Machine-learning estimates, not calculations

1. β-silicon nitride (P6_3/m, No. 176), P at the N position complexed with B at the Si position: ML-predicted HSE06 hybrid DFT (remark: shallow levels aren't counted) ε(3+/2+) − E_v 0.13 eV
2. rhombohedral lanthanum aluminum oxide (R-3c, No. 167), Re at the La position complexed with Mg at the La position: ML-HSE06 hybrid DFT pairing energy for (Mg_La–Re_La)^3+ from Mg_La^1- + Re_La^4+ (positive if bound) 0.84 eV
3. carbon (Fd-3m, No. 227), substitutional Mg complexed with substitutional Ag: ML-estimated HSE06 hybrid DFT pairing energy for (Ag_C–Mg_C)^1- from Ag_C^1- + Mg_C^0 (positive if bound) 7.92 eV
4. hexagonal gallium(III) nitride, Sn at the Ga position complexed with La at the Ga position: estimated HSE06 hybrid DFT pairing energy for (La_Ga–Sn_Ga)^1+ from La_Ga^0 + Sn_Ga^1+ (positive if bound) 0 eV
5. bcc tungsten, V_W-mediated B_W diffusion: estimated r2SCAN meta-GGA migration barrier 1.85 eV
6. HfSiO4 (I41/amd), Ge on Si's site next to Na on Hf's site: estimated HSE06 hybrid DFT pairing energy for (Ge_Si–Na_Hf)^3- from Ge_Si^0 + Na_Hf^3- (positive if bound) 0.05 eV
7. diamond cubic silicon (Fd-3m, No. 227), interstitial Cl atom complexed with substitutional vanadium: ML-estimated HSE06 hybrid DFT (remark: shallow levels aren't counted) E_c − ε(1+/0) 0.74 eV
8. theta-Al2O3 (C2/m), C on Al's site next to Hf on Al's site: ML-estimated HSE06 hybrid DFT pairing energy for neutral defects (positive if bound) 2.51 eV
9. α-quartz silicon dioxide, H_i migration, +1 charge state: estimated HSE06 hybrid DFT migration barrier 0.47 eV
10. 4H-SiC (P63mc), Zn on Si's site next to Zn on Si's site: ML-estimated HSE06 hybrid DFT (remark: shallow levels aren't counted) ε(2-/3-) − E_v 1.54 eV
11. diamond-cubic germanium, substitutional Sb complexed with substitutional C: ML-estimated HSE06 hybrid DFT pairing energy for (C_Ge–Sb_Ge)^0 from C_Ge^0 + Sb_Ge^1+ + e⁻ (positive if bound) 0.06 eV
12. cubic indium sesquioxide, In vacancy complexed with Ga at the In position: ML-HSE06 hybrid DFT pairing energy for (Ga_In–V_In)^2+ from Ga_In^0 + V_In^2+ (positive if bound) 0.45 eV